Approximate values: calculated results with some random noise added.

In the approximate r2SCAN+rVV10 with HSE06 band edges description of InAs(110) (F-43m) covered by NdSb(100) (Fm-3m) (remark: this method failed a lab check: a barrier's change between two metals on one substrate; 4f levels left out), the electron barrier is -0.55 eV.
The approximate DFT-HSE06 value of the metastable transition level below conduction band (-1/-2) for N incorporated on the O sublattice paired with N incorporated on the O sublattice (N(O)–N(O)) in anatase TiO2 (#141) (remark: a level of N_O–N_O may be missing) is 2.02 eV.
The approximate HSE06 with spin–orbit coupling number for the electron barrier from the first layer into the second of a CdSTe (Te content 68.75%)/ZnMgTe (Zn content 18.75%) heterostructure, pseudomorphic on Zn0.1875Mg0.8125Te(001) is about 0.75 eV.
What does approximate DFT-r2SCAN give for the segregation energy (from the interior of In0.5Ga0.5As) of scandium sitting on gallium or indium sites where the In0.5Ga0.5As layer meets the underlying InP(001) (sheet concentration of 0.72×10¹⁴ atoms/cm²)? about -0.1 eV.
Checked the approximate DFT-HSE06 migration barrier (within the (0 0 1) plane) for migration of the Sn interstitial in wurtzite ZnO (#186, q=+4) (remark: r2SCAN's barrier changed by +0.32 eV from the smaller supercell to the larger, so it may not be converged in the cell's size; In r2SCAN another form that isn't compact lies up to 0.3 eV below the one that the barrier counts from) and got about 1.37 eV.
For reference, the approximate DFT-HSE06 metastable transition level below conduction band (0/-1) for F incorporated on the O sublattice paired with O on the N site (F(O)–O(N)) in Si2N2O (#36) is -0.2 eV.
